Within ML-r²SCAN+rVV10, Ca2GeO3 [P1, #1] is found to have a mean sound speed of 3.77 km/s.
GeHf(SeO3)2 [C2/c, #15] was studied in ML-r²SCAN, where its mean sound speed equals 2.55 km/s.
Within ML-r²SCAN, Sc4Al5Si4Ni3Mo3 [P4mm, #99] is found to have a mean sound speed of 4.58 km/s.
Within ML-r²SCAN, MoSbIn [P6_3/mmc, #194] is found to have a mean sound speed of 2.72 km/s.
Within ML-r²SCAN, HfAsS [P4/nmm, #129] is found to have a mean sound speed of 3.01 km/s.
Within ML-r²SCAN, Sc2MgPt [P4/mmm, #123] is found to have a mean sound speed of 2.76 km/s.
Ca6Rh5Al [Cmmm, #65] was studied in ML-r²SCAN, where its mean sound speed equals 2.61 km/s.
Within ML-r²SCAN+rVV10, Sr2SiGeSe5 [Cmc2_1, #36] is found to have a mean sound speed of 2.32 km/s.